Estimated by a model fitted to DFT

| Compound | Space group | System | Functional | Remark | Result |
|---|---|---|---|---|---|
| monoclinic ZrO2 | P21/c | Ti on Zr's site next to interstitial Ni | estimated HSE | shallow levels aren't counted | transition level above valence band (+1/0) 3.1 eV |
| orthorhombic HfO2 (hafnium oxide) | Pca2_1, orthorhombic | Na-vacancy pair (Na_i–Va_O) | ML-predicted HSE | shallow levels aren't counted | transition level above valence band (+3/+1) 3.5 eV |
| beta-silicon nitride | - | Ti-In pair (Ti_Si–In_Si) | surrogate HSE | shallow levels aren't counted | transition level above valence band (0/-1) 0.52 eV |
| ZrSiO4 | I41/amd | Se on O's site next to Ta on Zr's site | ML-estimated HSE | shallow levels aren't counted | transition level above valence band (0/-1) 5.56 eV |
| molybdenite (molybdenum disulfide) | P6_3/mmc, hexagonal | Sn-Hf pair (Sn_Mo–Hf_Mo) | ML-HSE | shallow levels aren't counted | transition level above valence band (-2/-3) 1.18 eV |
| bixbyite In2O3 | Ia-3 | C on O's site next to Fe on In's site | ML-HSE | shallow levels aren't counted | transition level above valence band (+5/+3) 1.69 eV |
| zinc-blende ZnSe | F-43m | Sr on Zn's site next to interstitial Cr | ML-predicted HSE | shallow levels aren't counted | transition level above valence band (+1/0) 1.69 eV |
| ZB gallium arsenide | - | O-Mo pair (O_As–Mo_Ga) | ML-predicted HSE | shallow levels aren't counted | transition level above valence band (+1/0) 0.67 eV |
| tetragonal strontium titanate | - | Zr-Ta pair (Zr_Ti–Ta_Sr) | ML-predicted HSE | shallow levels aren't counted | transition level above valence band (+2/+1) 3.08 eV |
| cubic indium phosphide | F-43m, cubic | vanadium interstitial adjacent to a vacant In site | surrogate HSE | shallow levels aren't counted | transition level above valence band (+1/0) 0.09 eV |
| wurtzite BeO | P63mc | Fe on Be's site next to Si on O's site | ML-predicted HSE | shallow levels aren't counted | transition level above valence band (-2/-4) 8.97 eV |
| 4H-silicon carbide | P6_3mc, hexagonal | Y-F pair (Y_Si–F_Si) | ML-HSE | shallow levels aren't counted | transition level above valence band (+2/+1) 0.61 eV |
| A-type lanthanum oxide | - | Mn-Al pair (Mn_La–Al_La) | ML-estimated HSE | shallow levels aren't counted | transition level above valence band (+3/+2) 0.51 eV |
| alpha-quartz silica | P3_221, trigonal | K-F pair (K_i–F_O) | surrogate HSE | shallow levels aren't counted | transition level above valence band (+2/0) 3.86 eV |
| beta-gallium oxide | - | Re-Na pair (Re_Ga–Na_Ga) | ML-HSE | shallow levels aren't counted | transition level above valence band (+2/+1) 1.28 eV |
| c-silicon | - | Mn-P pair (Mn_i–P_Si) | surrogate HSE | shallow levels aren't counted | transition level above valence band (+1/0) 0.87 eV |